In place of calculations or measurements, all entries below give a machine-learned model's estimate of what the named method would yield. Some random noise has been added.

The table lists the estimated r2SCAN+rVV10 relaxed separation energy per unit area for a layer of Pt (111) on a substrate of andalusite-structured Al2SiO5 (101) with 6.6 atoms of S per square nanometre sandwiched between them (remark: this method failed a lab check: a work of adhesion's change between two substrates) as 0.4 J m-2.
The entry for Co (0001) on fluorite-structured ThO2 (111) with 0.37 ML of B where the two meet (remark: this method failed a lab check: a work of adhesion's change between two substrates) records the estimated r2SCAN+rVV10 work of separation after relaxation as about 1.5 J m-2.
For the work of adhesion (energy per area to part the interface into relaxed surfaces, leaving the impurity where the energy is lower) for the Rh (001)/spinel-structured MgGa2O4 (001) stack with S at 0.50 monolayer coverage between the layers (remark: not checked against measurements), the estimated r2SCAN value is 0.2 J m-2.
In estimated r2SCAN, the relaxed separation work (lower of the values for leaving the impurity on the film or on the substrate) associated with In (101) deposited over 13.1 Si atoms per square nanometre on rock salt-structured NaF (001) (remark: not checked against measurements) is about 0.1 J m-2.
Our estimated r2SCAN+rVV10 estimate of the work of adhesion (energy per area to part the interface into relaxed surfaces, leaving the impurity where the energy is lower) for Zn (0001) on TiO2 (110) (rutile type) with N at a dose of 1.0e15 cm^-2 between them (remark: this method failed a lab check: a work of adhesion's change between two substrates) is 0.41 J m-2.
Question: For the Nb (110)/B-type pentoxide-structured Nb2O5 (111) boundary decorated with O at 1/3 monolayer coverage (remark: this method failed a lab check: a work of adhesion's change between two substrates), what is the relaxed separation work in estimated r2SCAN+rVV10? Answer: 1.7 J m-2.
The predicted interfacial work of separation for Mo (110)/V-terminated A15-structured V3Si (001) with 11.5 Cl atoms per square nanometre between film and substrate (remark: not checked against measurements), using estimated r2SCAN, is 1.4 J m-2.
For the relaxed separation work (lower of the values for leaving the impurity on the film or on the substrate) of W (110) on wurtzite-structured ZnO (10-10) with N at 1/4 monolayer coverage between them (remark: this method failed a lab check: a work of adhesion's change between two substrates), estimated r2SCAN+rVV10 yields about 1.91 J m-2.
The estimated r2SCAN+rVV10 work of separation (relaxed separated slabs minus the joined interface, per unit area, with the impurity on its preferred side) for CuZn (110)/fluorite-structured CoSi2 (111) with F at a coverage of 0.12 ML between film and substrate (remark: this method has passed no lab check, and failed one on pairs that react) is 1.99 J m-2.
When Au (001) on rhombohedral trifluoride-structured AlF3 (01-12) with N impurities at 4.2e14 cm⁻² where the two meet (remark: this method failed a lab check: a work of adhesion's change between two substrates) is treated with estimated r2SCAN+rVV10, the work of separation is 0.5 J m-2.
